## Zr$_{6}$N [P-3m1, No. 164], (01-11) slab
ML-DFT (r2SCAN) results
electron work function: 3.6 eV

## Ce$_{3}$PdIn$_{11}$ [P4/mmm, No. 123], (311) slab
an ML model of the study of adsorption in HSE06 (starting from r2SCAN's structures) results
adsorption energy E$_{ads}$ of H at the HSE06 level: -0.3 eV

## C$_{12}$H$_{8}$ClFN$_{4}$O$_{7}$ [P-1, No. 2]
ML-hybrid DFT (HSE06) results
estimated bandgap: 3.1 eV

## amorphous Ni61Nb12La17B10
ML-DFT (r2SCAN) results
remark: a learned potential made the glass; the modulus is about 15% above a fully relaxed glass's
E: 79 GPa